README: all listed values are machine-learned estimates of what the stated method would give and should not be cited as calculations or measurements. Some random noise has been added.

The table lists the estimated DFT-HSE06 binding energy (positive if they attract) (between neutral defects) for a tellurium dopant on a phosphorus site neighboring manganese in an interstitial position in 3C-gallium monophosphide as about 0.3 eV.
Turning to RuO<sub>2</sub> (110) (rutile type) coated with Cu (111), with Mn at 7.7 atoms per nm² at the boundary (remark: this method has passed no lab check, and failed one on pairs that react), the estimated r2SCAN+rVV10 work of separation amounts to 2.43 J m-2.
Using estimated DFT-r2SCAN, we find that the best-site segregation energy for the Fe_i defect at the plane of contact between YPt<sub>3</sub> (relaxed from COD 1537937) and Ge (110) (remark: an idealized interface) is -2.4 eV.
Question: For Si-site Ta neighboring W in an interstitial position in zinc blende Si<sub>0.5</sub>Ge<sub>0.5</sub> (ordered alloy phase), what is the binding energy (positive if they attract) (between neutral defects) in estimated DFT-HSE06? Answer: 1.51 eV.
For a film of Ag (111) on Pd<sub>2</sub>Si (11-21) (Fe2P type) with 7.5 atoms/nm² of N at the interface (remark: this method has passed no lab check, and failed one on pairs that react), the relaxed separation work at the estimated r2SCAN+rVV10 level of theory is about 1.08 J m-2.
For W (110) deposited over S at a coverage of 1/2 ML on HfO<sub>2</sub> (110) (polar orthorhombic hafnia structure) (remark: not checked against measurements), the relaxed interfacial work of separation expected from estimated DFT-r2SCAN is 0.21 J m-2.
The table lists the estimated DFT-HSE06 trap binding energy (last interstitial only, all species neutral, positive if trapped) for interstitial Na attached to a complex of one vacancy and one Sb on adjoining lattice sites in diamond cubic Si (Fd-3m) as about 1.80 eV.
Modelling the tungsten-gallium pair (W_i–Ga_Sc) in cubic scandium sesquioxide with estimated DFT-HSE06, one finds that the pairing energy (neutral defects, > 0 is attractive) is 0.5 eV.
Our estimated DFT-HSE06 estimate of the binding energy (neutral pair from neutral constituents, > 0 is attractive) for interstitial Li next to interstitial Li in diamond-cubic Ge (Fd-3m) is 0.53 eV.
The estimated DFT-r2SCAN functional places the work of separation for W (110) bonded to ThO<sub>2</sub> (111) (fluorite type) with O at 12.9 atoms per nm² in between (remark: not checked against measurements) at 0.2 J m-2.
In the case of the (Bi_{In} + Pt_{In}) complex in cubic In₂O₃, the binding energy Eb (neutral pair from neutral constituents, energy released on pairing) from estimated DFT-HSE06 is 0.05 eV.
Using estimated DFT-r2SCAN, we find that the segregation energy (minimum dopant energy over interface sites minus its energy within the semiconductor) for a substitutional As atom at an interface site in the La<sub>5</sub>Si<sub>3</sub>/SiGe (100) stack (remark: an idealized interface) is -1.9 eV.
If you need the E_bind (neutral defects, positive means attraction) for the complex formed by As on the O site and Y on the Zr site in HZO (HfZrO₄) (Pc, No. 7, an ordered alloy), estimated DFT-HSE06 gives 0.9 eV.
Q: What is the estimated r2SCAN+rVV10 impurity-modified work of separation for a layer of Pb (111) on a substrate of YF<sub>3</sub> (111) (β-YF3 type) with N at an areal density of 4.2 nm^-2 sandwiched between them (remark: this method failed a lab check: a work of adhesion's change between two substrates)? A: about 0.9 J m-2.
Property: impurity-modified work of separation; system: the Be (0001)/YB<sub>2</sub> (10-11) (aluminium diboride type) stack with 11.4 atoms of N per square nanometre between the layers (remark: not checked against measurements); estimated DFT-r2SCAN value: about 1.9 J m-2.
Estimated DFT-r2SCAN puts the segregation energy per dopant atom for an interstitial Pt atom at the SiGe (100) face beneath a layer of Yb<sub>3</sub>Ge<sub>5</sub> (remark: an idealized interface) at -3.40 eV.
